Estimates, from a fitted model

For each compound: ML-estimated incompressibility [GPa]; ML-estimated total thermal conductivity [W/(m K)]; ML-estimated hardness [GPa]
bismuth stannate: 167 2.90 9
Er5Au4: 88 12.5 3.1
GaNa2 (Pmmn, #59): 18.0 24.1 1.2
Sr3V10O17: 175 3.83 11
Na3TeO3F (P21/m, #11): 35.3 1.47 2.2
Zr0.95Hf0.05C0.74O0.14: 209 25.8 21
POs: 263 19.0 13
Sr4N3: 59 2.14 3.2
Rb(RuSb3)4: 93 2.28 4.7
Ce2AlN: 79 8.0 5.4
NiH2WO5: 94 2.82 5.0
BaCu3Si4O12 (Im-3): 82 3.27 8
GdCr3N4O12: 63 2.20 4.6
KInSc4O8: 145 4.10 9
YAs5O14: 61 3.41 6.0
Gd2Ge4CN6: 117 4.45 10
HfFe2O5: 182 5.9 10
Cd(CO)2: 61 2.99 3.4
InCuSO (P4/nmm, #129): 86 2.44 2.7
Mn0.666Sr0.074Fe0.18Mg0.08In2O4: 161 4.64 7.6
TiCuO3: 90 4.08 6.7
Na2Cu2Se3O12: 38.3 2.81 3.6
Al3Hg2Ga: 67 40.4 2.6
CsBaCO3F: 41.2 0.97 2.1
Y2W4O15 (P-1, #2): 59 2.44 4.9
Mn6Sn5 (C2/c, #15): 69 6.5 3.7
P2Se (Pnma, #62): 14.0 5.8 1.9
Lu7Ni2S2 (Imm2, #44): 80 5.2 4.8
MnBSe3: 43.7 2.96 2.5
Co2CO5: 137 6.1 8
ZrSnS: 110 20.1 3.8
LuNi0.9Sb1.1 (Pnma, #62): 99 8.6 5.6